Ca3AsF3 in #221 (evaluated at temperature T = 300 K) was studied in ML-r²SCAN, where its lattice thermal conductivity κ_pure of isotopically pure material equals 6.2 W m-1 K-1.

KSi3As3 in #62 was studied in ML-r²SCAN+rVV10, where its κ_L (avg., isotopically pure, 300 K, r2SCAN-BTE) equals 3.01 W m-1 K-1.

Within ML-r²SCAN+rVV10, BiSF in #62 (evaluated at temperature T = 300 K) is found to have a lattice thermal conductivity κ_pure of isotopically pure material of 1.67 W m-1 K-1.

Within ML-r²SCAN+D4, RbCeRuH6 in F-43m (temperature: 300) is found to have a κ_L (avg., isotopically pure, 300 K, r2SCAN-BTE) of 6.2 W m-1 K-1.

La2OTeF2 in #176 (evaluated at temperature T = 300 K) was studied in ML-r²SCAN, where its lattice thermal conductivity κ_pure of isotopically pure material equals 2.78 W m-1 K-1.

Within ML-r²SCAN+rVV10, Ca3Ga2As4 in C2/c is found to have a κ_L (avg., isotopically pure, 300 K, r2SCAN-BTE) of 1.77 W m-1 K-1.

Cu3In2AlO6 in #2 (evaluated at temperature T = 300 K) was studied in ML-r²SCAN+U, where its lattice thermal conductivity κ_pure of isotopically pure material equals 13.7 W m-1 K-1.

Within ML-r²SCAN+rVV10, CsGaSe2 in #122 is found to have a κ_L (avg., isotopically pure, 300 K, r2SCAN-BTE) of 0.81 W m-1 K-1.

MgCa4O5 in #173 (evaluated at temperature T = 300 K) was studied in ML-r²SCAN, where its lattice thermal conductivity κ_pure of isotopically pure material equals 6.9 W m-1 K-1.

Within ML-r²SCAN+rVV10, C6H2O2F4 in #14 (evaluated at temperature T = 300 K) is found to have a lattice thermal conductivity κ_pure of isotopically pure material of 1.91 W m-1 K-1.

Within ML-r²SCAN, EuNb2O6 in #62 (temperature: 300) is found to have a κ_L (avg., isotopically pure, 300 K, r2SCAN-BTE) of 4.7 W m-1 K-1.

Ba3BN3 in #51 (evaluated at temperature T = 300 K) was studied in ML-r²SCAN, where its lattice thermal conductivity κ_pure of isotopically pure material equals 1.54 W m-1 K-1.